wurtz-kesterite Ag₂ZnSiS₄(101) was studied in ML-r2SCAN+rVV10, where its surface formation energy equals 0.5 J m⁻². Within ML-r2SCAN+rVV10, amorphous Ta30Te38Se32 (remark: a learned potential made the glass) is found to have a density (d) of 7.2 g/cm³.